Surrogate-model predictions

Pb (111) on BaWO4 (101) was studied in ML-r2SCAN+rVV10 (remark: this method failed a lab check: a work of adhesion's change between two substrates), where its work of separation equals 0.38 J/m².